According to ML-HSE, TiV₂S₆ (C2/m) has a predicted band gap of 0.00 eV.

According to ML-HSE, AgGa₁₆Sn₇O₃₂ (Cm) has a predicted band gap of 1.62 eV.

According to ML-HSE, Pb₂MnO₃F (R3) has a predicted band gap of 2.30 eV.

At the ML-HSE level, ZrTiGa₂F₁₄ (P2₁/c) shows a predicted band gap of 6.43 eV.

At the ML-HSE level, Ti₈InHg₂Bi₂AuS₂₀ (Cm) shows a predicted band gap of 0.72 eV.

According to ML-HSE, GaCr₂V₂Se₈ (Imm2) has a predicted band gap of 0.80 eV.

According to ML-GW (G0W0 from HSE06), PbMgZn₄O₂(OH)₆F₄ (Pm) has a predicted band gap of 4.07 eV.

At the ML-HSEsol level, CaZn₄Cd₃Te₈ (P-1) shows a predicted band gap of 2.04 eV.

At the ML-HSE level, CaAl₂S₃ (C2/m) shows a predicted band gap of 2.62 eV.

At the ML-GW (G0W0 from r²SCAN) level, Si₁₅O₈Nb₁₄ (Cmc2₁) shows a predicted band gap of 0.26 eV.

At the ML-GW (G0W0 from r²SCAN) level, Mg3In2N4 (P-3m1) shows a predicted band gap of 1.20 eV.

According to ML-HSE, BaNaPSe₄ (P2₁/m) has a predicted band gap of 2.30 eV.

According to ML-HSE, TlPO₃Cl·2H₂O (P2₁/c) has a predicted band gap of 4.87 eV.

At the ML-HSE level, Y₂Mg₂ZnCr₃O₁₂ (P-1) shows a predicted band gap of 1.97 eV.

At the ML-HSE level, CaPt2Ga2 (P4/nmm) shows a predicted band gap of 0.00 eV.

At the ML-HSE level, LiCd2GaO4 (I-4) shows a predicted band gap of 2.49 eV.

At the ML-HSE level, Ag2Pd3Se6 (C2/m) shows a predicted band gap of 0.00 eV.

At the ML-HSE level, BePdSe2 (P42/mmc) shows a predicted band gap of 1.27 eV.

At the ML-HSE level, Fr₂NaLaF₆ (Fm-3m) shows a predicted band gap of 8.63 eV.

At the ML-HSE level, CrAlO₄ (I4₁md) shows a predicted band gap of 0.79 eV.

At the ML-HSE level, BaNb(PO₄)₂ (C2/m) shows a predicted band gap of 2.20 eV.

At the ML-HSE level, NaFe₂Co₂GeW₂O₁₄ (P-1) shows a predicted band gap of 2.46 eV.

According to ML-HSE, Hf₅PaSiTe₇ (R-3) has a predicted band gap of 0.00 eV.

At the ML-HSE level, Ca₈ZrNp₃Fe₃OsO₂₄ (Cc) shows a predicted band gap of 1.63 eV.

According to ML-HSE, Sc₁₆Pt₇SbS₈ (P-1) has a predicted band gap of 0.00 eV.

According to ML-HSE, Sr₆In₄Re₃Si₈C (C2/m) has a predicted band gap of 0.00 eV.

At the ML-HSE level, Ba₄Al₂₀ZnAg₇ (I4/mmm) shows a predicted band gap of 0.00 eV.

At the ML-HSE level, Ca₄InGeN₂ (Amm2) shows a predicted band gap of 0.00 eV.

According to ML-HSE, Sr₃Ca₄Zr₄MnO₁₆ (P4₁22) has a predicted band gap of 3.95 eV.

At the ML-HSE06+D3 level, Al₂SnSe₄ (P-4m2) shows a predicted band gap of 1.40 eV.

According to ML-DD-r²SCANH with spin-orbit coupling, K₂MgGeTe₄ (I-42m) has a predicted band gap of 1.65 eV.

At the ML-HSE level, CaFeS2 (Cmcm) shows a predicted band gap of 1.96 eV.